Output of a DFT surrogate for known or invented materials (not simulated directly).

We ran ML-DD-RSH-CAM on an O vacancy (VO) in Nb8MgO14 (space group Pbam, no. 55) (remark: further charges may be stable) and found that its (+/0) charge transition level above the VBM is 0.8 eV.
We ran ML-r²SCAN+rVV10 with HSE06 band edges on interstitial Tm in KTmTe2 (space group R-3m) (remark: further charges may be stable; 4f levels left out) and found that its (+/0) charge transition level above the VBM is 1.9 eV.
We ran ML-DD-RSH-CAM on Ge replacing Ga (GeGa) in GaP (space group F-43m, no. 216) (remark: further charges may be stable) and found that its (+/0) charge transition level above the VBM is 2.2 eV.
We ran ML-hybrid DFT (HSE06) on a H interstitial defect (H_i) in SiTiO4 (space group P-1, no. 2) (remark: further charges may be stable) and found that its (+/0) charge transition level above the VBM is 3.8 eV.
When Zr replacing Y (ZrY) in Hf2Y2O5Se2 (space group I4/mmm, no. 139) is calculated with ML-hybrid DFT (HSE06) (remark: further charges may be stable), the (+/0) charge transition level above the VBM is 2.2 eV.
When Nb on Hf's site in HfO2 (space group P42/nmc) is calculated with ML-hybrid DFT (HSE06) (remark: further charges may be stable), the (+/0) charge transition level above the VBM is 3.9 eV.
We ran ML-DD-RSH-CAM on an O vacancy (VO) in MgYPO (space group R-3m, no. 166) (remark: further charges may be stable) and found that its (+/0) charge transition level above the VBM is 1.5 eV.
We ran ML-r²SCAN with HSE06 band edges on F on Se's site in LaCuSe2 (space group P21/c) (remark: further charges may be stable) and found that its (+/0) charge transition level above the VBM is 1.7 eV.
We ran ML-hybrid DFT (HSE06) on an Ac-on-Ba antisite (AcBa) in Ac2BaO4 (space group Cmcm, no. 63) (remark: further charges may be stable) and found that its (+/0) charge transition level above the VBM is 4.1 eV.
We ran ML-hybrid DFT (HSE06) on Mo replacing Mg (MoMg) in ordered Mg0.5Hg0.5Se (space group P-4m2, no. 115) (remark: further charges may be stable) and found that its (+/0) charge transition level above the VBM is 1.3 eV.
We ran ML-r²SCAN with HSE06 band edges on In replacing Zn (InZn) in Al8BeZn3O16 (space group I-42d, no. 122) (remark: further charges may be stable) and found that its (+/0) charge transition level above the VBM is 5.5 eV.
When Sc replacing C (ScC) in SiC (space group P3m1, no. 156) is calculated with ML-r²SCAN with HSE06 band edges (remark: further charges may be stable), the (+/0) charge transition level above the VBM is 1.6 eV.
We ran ML-r²SCAN with HSE06 band edges on Sc replacing Ba (ScBa) in In2BaO4 (space group P2_1/c, no. 14) (remark: further charges may be stable) and found that its (+/0) charge transition level above the VBM is 2.7 eV.
When Ti replacing In (TiIn) in InCuSiS4 (space group I-4, no. 82) is calculated with ML-DD-RSH-CAM (remark: further charges may be stable), the (+/0) charge transition level above the VBM is 1.1 eV.
We ran ML-hybrid DFT (HSE06) on an In-on-S antisite (InS) in cubic In5AgS8 (remark: further charges may be stable) and found that its (+/0) charge transition level above the VBM is 1.0 eV.
We ran ML-r²SCAN with HSE06 band edges on Ir replacing Sn (IrSn) in SnMgAsP (space group I2_12_12_1, no. 24) (remark: further charges may be stable) and found that its (+/0) charge transition level above the VBM is 0.7 eV.
When a Sn-on-Ca antisite (SnCa) in SnCa2O4 (space group P4_122, no. 91) is calculated with ML-DD-RSH-CAM (remark: further charges may be stable), the (+/0) charge transition level above the VBM is 5.0 eV.
When Sb replacing Ge (SbGe) in K2GeSe3 (space group P-1, no. 2) is calculated with ML-hybrid DFT (HSE06) (remark: further charges may be stable), the (+/0) charge transition level above the VBM is 1.2 eV.
We ran ML-hybrid DFT (HSE06) on Li on Zn's site in MgCd2ZnSe4 (space group I-4) (remark: further charges may be stable) and found that its (+/0) charge transition level above the VBM is 0.1 eV.
We ran ML-hybrid DFT (HSE06) on P replacing S (PS) in GeS2 (space group P2_1/c, no. 14) (remark: further charges may be stable) and found that its (+/0) charge transition level above the VBM is 1.2 eV.
When O replacing F (OF) in RhInF6 (space group R-3, no. 148) is calculated with ML-hybrid DFT (HSE06) (remark: further charges may be stable), the (+/0) charge transition level above the VBM is 0.6 eV.
When a Ga vacancy (VGa) in GaZnON (space group Pca2_1, no. 29) is calculated with ML-hybrid DFT (HSE06) (remark: further charges may be stable), the (+/0) charge transition level above the VBM is 1.7 eV.
When a Se-on-Mg antisite (SeMg) in ordered MgSe0.875Te0.125 (space group F-43m, no. 216) is calculated with ML-r²SCAN with HSE06 band edges (remark: further charges may be stable), the (+/0) charge transition level above the VBM is 0.7 eV.
When interstitial Ga in GaGe3N5 (space group P1) is calculated with ML-r²SCAN with HSE06 band edges (remark: further charges may be stable), the (+/0) charge transition level above the VBM is 3.3 eV.
When Li replacing Ca (LiCa) in Zr2SnHfCa2O10 (space group I-42m, no. 121) is calculated with ML-DD-RSH-CAM (remark: further charges may be stable), the (+/0) charge transition level above the VBM is 1.7 eV.
We ran ML-r²SCAN with HSE06 band edges on Ga vacancy in BaGa2O4 (space group P21/m) (remark: further charges may be stable) and found that its (+/0) charge transition level above the VBM is 1.1 eV.
We ran ML-r²SCAN+rVV10 with HSE06 band edges on Dy replacing Ca (DyCa) in WCa3S4 (space group P-43m, no. 215) (remark: further charges may be stable; 4f levels left out) and found that its (+/0) charge transition level above the VBM is 1.4 eV.
We ran ML-r²SCAN with HSE06 band edges on Cl on Se's site in CuSeO4 (space group I41md) (remark: further charges may be stable) and found that its (+/0) charge transition level above the VBM is 1.2 eV.
When In on Tl's site in TlBO2 (space group Pnma) is calculated with ML-r²SCAN with HSE06 band edges (remark: further charges may be stable), the (+/0) charge transition level above the VBM is 1.6 eV.
We ran ML-hybrid DFT (HSE06) on C replacing O (CO) in ScAsO4 (space group I4_1/amd, no. 141) (remark: further charges may be stable) and found that its (+/0) charge transition level above the VBM is 3.3 eV.
When Al on C's site in Mg2B24C (space group P-4n2) is calculated with ML-r²SCAN with HSE06 band edges (remark: further charges may be stable), the (+/0) charge transition level above the VBM is 1.0 eV.
When an As vacancy (VAs) in Co5Ta4As5 (space group I-4, no. 82) is calculated with ML-r²SCAN with HSE06 band edges (remark: further charges may be stable), the (+/0) charge transition level above the VBM is 1.1 eV.